A machine-learned model estimated all of the following values to approximate the stated functional; they are not calculations or measurements. Some random noise has been added.

For one N atom in place of a host Si atom in the interfacial region of Pt3Pb (relaxed from COD 1523554)/Si (001) (remark: an idealized interface), we find the estimated r2SCAN bulk-to-interface transfer energy (dopant energy at the best interface site minus that in the semiconductor) to be -2.0 eV.
The short answer is that the estimated r2SCAN+rVV10 work of adhesion (energy per area to part the interface into relaxed surfaces, leaving the impurity where the energy is lower) for Ni (001) in contact with X2 oxyorthosilicate-structured Y2SiO5 (001) across an interface containing S at 10.4 atoms per nm² (remark: this method failed a lab check: a work of adhesion's change between two substrates) is about 0.6 J m-2.
If you need the relaxed separation work (lower of the values for leaving the impurity on the film or on the substrate) for Ru (0001) bonded to tugarinovite-structured MoO2 (-101) with 7.4 C atoms per square nanometre in between (remark: not checked against measurements), estimated r2SCAN gives 0.8 J m-2.
The entry for one Au atom in an interstitial position added to a monovacancy with two Bi substituted in its first shell in diamond cubic elemental silicon (Fd3̄m) records the estimated HSE06 trapping energy (energy released when the neutral cluster binds one more neutral interstitial) as about 3.46 eV.
For the Ag (111)/matlockite-structured LaOBr (001) boundary decorated with 4.7 Mn atoms per square nanometre (remark: this method failed a lab check: a work of adhesion's change between two substrates), we find the estimated r2SCAN+rVV10 relaxed separation work to be about 0.55 J m-2.
